These calculated values have been blurred a little, so none is exact

[approximate r2SCAN] Sc2O3 [Ia-3], Cl interstitial with charge -1, bixbyite (remark: In r2SCAN a form with the displaced host atom further from the guest, or the host further rearranged, lies up to 0.6 eV below the lowest compact form): energy barrier for diffusion (excluding formation) (in all three dimensions) = 1.56 eV
[approximate HSE06] wurtzite GaN, interstitial K atom, q = +1: migration enthalpy (within the (0 0 1) plane) = 0.61 eV
[approximate HSE06] α-Al2O3, Hf on Al's site next to a vacancy of Al (remark: the host may rearrange around v_Al(+1); v_Al can rearrange into a lower defect): energy released by the reaction Hf_Al(+1) + v_Al(+1) → Hf_Al–v_Al(+2) = 0.3 eV
[approximate HSE06] monoclinic ZrO2, single C atom replacing O paired with a single Sr atom replacing Zr at nearest-neighbour distance (remark: the host may rearrange around Sr_Zr(0)): neutral-state association energy = 4.35 eV
[approximate r2SCAN] GaP [F-43m], vanadium migration by the interstitial mechanism, zinc-blende, charge +2, unpaired electrons: 3: E_m (3D) = 1.48 eV
[approximate HSE06] monoclinic HfO2, S substituting for O adjacent to a single Ba atom replacing Hf: complex binding energy for total charge 0 = 2.24 eV
[approximate HSE06] zinc-blende GaAs, Te on As's site next to interstitial H: +2/0 charge-state transition energy above the VBM = 0.02 eV
[approximate r2SCAN] BN [P63/mmc], migration of interstitial Cl, hexagonal, charge +1 (remark: The lowest form's or the saddle's largest moves, in the smaller cell and then in HSE06, add up to over 0.8 Å, so HSE06's value is less sure): diffusion barrier (within the (0 0 1) plane) = 0.79 eV
[approximate HSE06] rutile SnO2, Zn on the Sn site: energy of the +1/0 transition above the valence band top = 0.21 eV
[approximate HSE06] 4H-SiC, O in place of one C atom paired with a V_Si vacancy: ε(-1/-2) referenced to the valence band edge = 1.96 eV
[approximate HSE06] C [Fd-3m], B on C's site next to Ge on C's site: binding energy of the 0 complex = 0.5 eV
[approximate HSE06] fluorite CaF2, V_F defect with substitutional O on the F site as its nearest neighbour: 0/-1 level, VBM-referenced = 8.22 eV
[approximate HSE06] alpha-quartz SiO2, Cu interstitial beside C at a Si site (remark: C_Si–Cu_i can rearrange into a lower defect): binding energy in the neutral charge state = 1.94 eV
[approximate r2SCAN] TaN [P-6m2], vacancy-mediated tungsten diffusion, WC-type, on Ta's site, paired with a vacancy of Ta: long-range migration barrier (along [0 0 1]) = 3.95 eV
[approximate HSE06] Si2N2O, La interstitial [+3], orthorhombic: migration energy (along [0 0 1]) = 1.43 eV
[approximate r2SCAN] orthorhombic NiSi, Ni-site Ga with an adjacent Ni vacancy: energy barrier for diffusion (excluding formation) (along [0 1 0]) = 2.35 eV
[approximate HSE06] β-Si3N4, carbon at a nitrogen site paired with substitutional magnesium on the silicon sublattice (remark: C_N–Mg_Si can rearrange into a lower defect): CBM-referenced depth of ε(+2/+1) = 5.35 eV
[approximate HSE06] silicon, gold substituting for silicon paired with a N_Si substitution: binding energy (Fermi level at the conduction band's bottom) = 1.26 eV
[approximate HSE06] β-Ga2O3 [C2/m], single Li interstitial next to one Zn atom in place of a host Ga atom: complex binding energy with E_F at the conduction band's bottom = 0.61 eV
[approximate HSE06] wurtzite AlN, Y replacing an Al atom beside Sc on the Al site: thermodynamic charge transition level (0/-1) from the valence band = 5.37 eV
[approximate HSE06] quartz-type GeO2, Ru interstitial, q = +2, unpaired electrons: 2 (remark: If the spin changes on the way, to 4 unpaired electrons, the barrier in r2SCAN could be as low as 0.44 eV; If the spin changes on the way, to 4 unpaired electrons, the barrier in HSE06 could be as low as 0.42 eV): migration barrier (along [0 0 1]) = 0.48 eV
[approximate HSE06] zinc-blende InP [F-43m], vacancy on the In site beside Zn on the In site (remark: Zn_In–v_In can rearrange into a lower defect; v_In can rearrange into a lower defect): binding energy of the -3 complex = 0.24 eV
[approximate r2SCAN] In2O3, Sn interstitial in the +4 charge state, bixbyite (remark: In r2SCAN a form with the displaced host atom further from the guest, or the host further rearranged, lies up to 0.9 eV below the lowest compact form; The r2SCAN search in 320 sites also met a path whose top is at only about 1.4 eV; The lowest form's or the saddle's largest moves, in the smaller cell and then in HSE06, add up to over 0.8 Å, so HSE06's value is less sure): long-range migration barrier (in all three dimensions) = 1.84 eV
[approximate HSE06] Hf0.5Zr0.5O2 in hafnia's polar orthorhombic form, with Hf and Zr in alternate (001) planes, 1NN complex of Sr substituting for Hf with a single Al atom replacing Zr (remark: the host may rearrange around Al_Zr–Sr_Hf(-1)): binding energy of the complex formed via Al_Zr(-1) + Sr_Hf(0) → Al_Zr–Sr_Hf(-1) = 1.08 eV
[approximate HSE06] rhombohedral LaAlO3 [R-3c], N_O-Sr_La complex (remark: N_O–Sr_La(+5) may not be converged): defect-pair binding energy for N_O(+4) + Sr_La(+1) → N_O–Sr_La(+5) = 1.51 eV
[approximate HSE06] hexagonal La2O3 [P-3m1], one N atom in place of a host O atom next to the Ge-on-La substitution: energy of the +3/+2 transition above the valence band top = 1.55 eV
[approximate HSE06] diamond-cubic Ge [Fd-3m], In substituting for Ge and the H_i defect side by side: charge-neutral pair binding energy = 1.47 eV